The following values are all machine-learning estimates of the named functional's results, rather than calculations or measurements. Some random noise has been added.

The binding energy (drop in energy from two distant neutral defects to one neutral pair) that surrogate HSE06 assigns to the 1NN complex of S at an interstitial site with Si on the O sublattice in BeO (P63mc) is about 6.6 eV.
Property: neutral complex binding energy; system: the 1NN complex of a vacancy on the Si sublattice with one W atom in place of a host Ge atom in SiGe; surrogate HSE06 value: 1.9 eV.
Method: surrogate r2SCAN; property: dopant segregation energy (positive if the dopant prefers the semiconductor interior to every interface site); structure: an interstitial Li atom placed at the amorphous Al0.6Ti0.4O1.7-on-Si(001) interface (remark: an idealized interface; a learned potential made the glass); value: -2.25 eV.
Entry for an interface between PtGe2 (CaCl2 type) and Si(001) containing the Pd_i defect (remark: an idealized interface): surrogate r2SCAN segregation energy (best interface site versus semiconductor bulk, negative values favour pile-up) = about -1.8 eV.
The surrogate r2SCAN result for the segregation energy per dopant atom of the Zn-on-Ge substitution at the plane of contact between Fe and Ge(110) (remark: an idealized interface) is -1.02 eV.
For the interface segregation energy (lowest-energy interface site minus semiconductor bulk site) of an interface between WSi2 and Ge(001) containing the Ag interstitial (remark: an idealized interface), surrogate r2SCAN yields -1.7 eV.
Q: What is the surrogate HSE06 binding energy (separated minus paired, all defects neutral) for silicon containing Sn on a host lattice site and Cr on a host lattice site as nearest neighbours? A: about 0.55 eV.
The work of separation (relaxed separated slabs minus the joined interface, per unit area, with the impurity on its preferred side) that surrogate r2SCAN+rVV10 assigns to the Cu(111)/TeO2(101) (paratellurite structure) interface after the addition of F at a coverage of 0.19 ML (remark: this method failed a lab check: a work of adhesion's change between two substrates) is 0.7 J/m2.
Next is the 1NN complex of interstitial Zn with an extra Sc atom between lattice sites in Si (Fd-3m), where surrogate HSE06 puts the pairing energy (isolated neutral defects minus neutral pair, positive if bound) at about 1.0 eV.
According to surrogate HSE06, the total association energy (energy released when the vacancy and all dopants come together, all species neutral) for the vacancy-centred S2SbV cluster in germanium equals about 6.2 eV.
For the Pd(001)/rock salt-type TiN(001) boundary decorated with N at a coverage of 0.78 ML (remark: not checked against measurements), surrogate r2SCAN gives the film-substrate work of separation (including relaxation, with the impurity remaining on the surface where it is more stable) as 0.05 J/m2.
The table lists the surrogate HSE06 pairwise binding energy for litharge-type SnO with the Al_Sn substitutional defect sitting right next to Te substituting for O (remark: all defects neutral) as -0.3 eV.
Using surrogate r2SCAN, we find that the film-substrate work of separation (including relaxation, with the impurity remaining on the surface where it is more stable) for the Al(111)/TiSi-ended Mn5Si3-type Ti5Si3(0001) interface with Cr impurities at 4.2e14 cm⁻² (remark: not checked against measurements) is 2.9 J/m².
Turning to Pt(111) deposited over 1.1e15 atoms/cm² of B on ReO3(110) (rhenium trioxide structure) (remark: this method has passed no lab check, and failed one on pairs that react), the surrogate r2SCAN+rVV10 relaxed adhesion energy (work per area to split the interface, minimized over which surface keeps the impurity) amounts to 1.53 J/m².
